Ge9 Sn1 Zr2 (No. 123) was studied in ML-r²SCAN, where its product of resistivity and electron mean free path along the most favourable axis equals 13 ×10⁻¹⁶ Ω m².